Approximate values from a learned model.

ML-r²SCAN+rVV10 run on amorphous (SiO2)0.857(Al2O3)0.058(SrO)0.085 (remark: a learned potential made the glass) finished: density ρ = 2.47 g/cm³
ML-r²SCAN+rVV10 run on BaYAgS3(10-1) (space group P21/m), from the bulk band edges finished: valence band maximum below the vacuum level = 3.58 eV
ML-r²SCAN+rVV10 with HSE06 band edges run on Im-3m Nb(100) on Fm-3m CaS(100) (remark: this method failed a lab check) finished: Schottky barrier Φn = 0.32 eV
ML-r²SCAN run on Zr8W16O63Te (space group R3), at 300 K finished: κL (isotopically pure) = 0.98 W/(m·K)
ML-r²SCAN run on Mg2Pt2In3Si (space group Cm) finished: K0 = 94 GPa
ML-r²SCAN with HSE06 band edges run on DyPtSb (space group F-43m), Si atom occupying a Sb lattice site (Si_Sb) (remark: further charges may be stable; 4f levels left out) finished: E(+/0) - E_VBM = 0.01 eV
ML-HSE06 run on BaHoCuTe3 (space group Cmcm), N atom occupying a Te lattice site (N_Te) (remark: further charges may be stable; 4f levels left out) finished: E(0/-) - E_VBM = 0.02 eV
ML-r²SCAN+rVV10 run on Y8GaP3O4 (space group R-3m) finished: K0 = 105 GPa
ML-DD-RSH-CAM run on Ba5PbSe3S3 (space group C2/m), interstitial H atom (H_i) (remark: further charges may be stable) finished: E(+/0) - E_VBM = 2.15 eV
ML-HSE06 run on Sr14CdCuO16 (space group Pmmm) finished: electronic contribution to the dielectric constant = 3.52
ML-r²SCAN+rVV10 with HSE06 band edges run on LiYF4 (112)–Ru (0001) interface finished: Schottky barrier Φn = 4.23 eV
ML-RPBE run on Ba2SrMgTa2O9(10-13) (space group P63/mmc) finished: Ead of H using RPBE = 0.56 eV
ML-r²SCAN run on NaLiAm2Ge2O8 (space group Pm), for T = 300 K finished: κL (isotopically pure) = 2.11 W/(m·K)
ML-r²SCAN+U run on Y5Ni4Sb5Te6O36 (space group P21) finished: effective mass (holes) = 9.7 m₀
ML-r²SCAN+U and HSE06 run on CoZr3F15 (space group R-3c) finished: electronic contribution to the dielectric constant = 2.59
ML-r²SCAN run on Cu8Au2Te(100) (space group C2/m) finished: work function φ = 4.59 eV
ML-r²SCAN+U run on Ca9YTlCoCu7F38 (space group P2) finished: modulus of rigidity = 29.3 GPa
ML-r²SCAN run on K4LiNb5O15 (space group P21/m) finished: mean linear CTE at room temperature = 11.3 ppm/°C
ML-HSE06 run on amorphous Si0.87Mg0.09Y0.04O0.965N0.617 (remark: a learned potential made the glass) finished: predicted band gap (tail states included) = 4.46 eV
ML-HSE06 with spin–orbit coupling run on interface of InxGa1−xAs (x = 0.25) with GaAs1−xPx (x = 0.125), pseudomorphic on GaAs(001) (remark: this method failed a lab check) finished: conduction-band edge of GaAs0.875P0.125 above that of In0.25Ga0.75As = 0.31 eV
ML-r²SCAN with HSE06 band edges run on BaSiSe2S (space group Cm), interstitial H atom (H_i), at the allowed chemical potentials that minimize its formation energy (remark: further charges may be stable) finished: E_form (EF at midgap) = 1.58 eV
ML-r²SCAN run on Zn2GeSiAs4 (space group I-4) finished: εs = 13.7
ML-r²SCAN+rVV10 run on amorphous (SnO2)0.79(ZnO)0.12(PbO)0.09 (remark: a learned potential made the glass) finished: density ρ = 6.64 g/cm³
ML-r²SCAN+rVV10 run on Ba5SnBi2 (space group P-1) finished: mean linear CTE at room temperature = 16.1 ppm/°C
ML-r²SCAN run on Sc3B4(0001) (space group R-3m) finished: ΔE_H* (r2SCAN) = -1.15 eV
ML-r²SCAN+rVV10 run on double-layer ZrOTe (remark: this method failed a lab check) finished: work of separation W_sep = 0.313 J/m^2
ML-HSE06 run on silicon diselenide (space group P21/c), Si antisite on the Se site (Si_Se) (remark: further charges may be stable) finished: E(+/0) - E_VBM = 0.86 eV
ML-r²SCAN+rVV10 with HSE06 band edges run on monolayer Bi2Se3 on Au(111) (remark: this method failed a lab check) finished: Schottky barrier Φn = -0.69 eV
ML-r²SCAN+rVV10 with HSE06 band edges run on RbKFe2S4 (space group C2), In atom occupying a Rb lattice site (In_Rb), at the allowed chemical potentials that minimize its formation energy (remark: further charges may be stable) finished: E_form (EF at midgap) = 1.44 eV
ML-r²SCAN+rVV10 run on amorphous Zn66Ge18W16 oxide (remark: a learned potential made the glass) finished: density ρ = 5.69 g/cm³
ML-r²SCAN with HSE06's shift run on amorphous Si44La27Al16Sr13 oxide (remark: a learned potential made the glass; this method failed a lab check) finished: predicted Tauc band gap = 6.36 eV
ML-r²SCAN+rVV10 run on Rb4Cd3Hg4Cl18 (space group P-1) finished: effective mass (holes) = 5.7 m₀